Machine-learning estimates, not calculations

Fm-3m Cu(100) on Pm-3m K3OI(100) was studied in ML-estimated r2SCAN+rVV10 (remark: this method failed a lab check: work of separation), where its interfacial work of separation equals 1.09 J/m².

Within ML-estimated r2SCAN+rVV10, CaH$_{2}$(011) (Pnma) on top of NdScO$_{3}$(001) (Pnma) is found to have an interfacial work of separation of 1.83 J/m².

Pm-3m NdCd(100) on Fd-3m LaNi2(111) was studied in ML-estimated r2SCAN+rVV10, where its interfacial work of separation equals 2.45 J/m².

P4/mmm TiAl(001) on Pnma HfSi(001) was studied in ML-estimated r2SCAN+rVV10, where its interfacial work of separation equals 3.5 J/m².

Im-3m K(111) on R-3m Sb(0001) was studied in ML-estimated r2SCAN+rVV10, where its interfacial work of separation equals 0.72 J/m².

Within ML-estimated r2SCAN+rVV10, SrZnO$_{2}$(101) (Pnma) on top of CaWO$_{4}$(101) (I4$_{1}$/a) is found to have an interfacial work of separation of 0.87 J/m².

Nb(110) (Im-3m) on top of Sr$_{2}$Sn(101) (Pnma) was studied in ML-estimated r2SCAN+rVV10 (remark: this method failed a lab check: work of separation), where its interfacial work of separation equals 1.83 J/m².

I4/mmm SrGa4(103) on Immm Ti3B4(001) was studied in ML-estimated r2SCAN+rVV10, where its interfacial work of separation equals 2.29 J/m².

Ca(001) on B-ended ReB2(0001) (rhenium diboride structure) was studied in ML-estimated r2SCAN+rVV10 (remark: this method has passed no lab check, and failed one on pairs that react), where its interfacial work of separation equals 2.72 J/m².

Within ML-estimated r2SCAN+rVV10, Cu$_{3}$Sn(100) (Pmmn) on top of IrGe(011) (Pnma) is found to have an interfacial work of separation of 2.46 J/m².

Within ML-estimated r2SCAN+rVV10, P213 PdGa(100) on Fm-3m Pt(100) is found to have an interfacial work of separation of 3.72 J/m².

Within ML-estimated r2SCAN+rVV10, TiC(100) (Fm-3m) on top of NbP(001) (I4$_{1}$md) is found to have an interfacial work of separation of 3.28 J/m².

Within ML-estimated r2SCAN+rVV10, Co(10-10) (P6$_{3}$/mmc) on top of Cu$_{3}$Au(100) (Pm-3m) is found to have an interfacial work of separation of 3.49 J/m².

Within ML-estimated r2SCAN+rVV10, HoHg(110) (Pm-3m) on top of BaBiO$_{3}$(010) (C2/m) (remark: this method failed a lab check: work of separation) is found to have an interfacial work of separation of 3.83 J/m².

Within ML-estimated r2SCAN+rVV10, Pnma NiSi(001) on Pbca HfO2(010) (remark: this method failed a lab check: work of separation) is found to have an interfacial work of separation of 1.72 J/m².

AgLaOS(102) (P4/nmm) on top of Sr$_{2}$TiO$_{4}$(001) (I4/mmm) was studied in ML-estimated r2SCAN+rVV10, where its interfacial work of separation equals 1.01 J/m².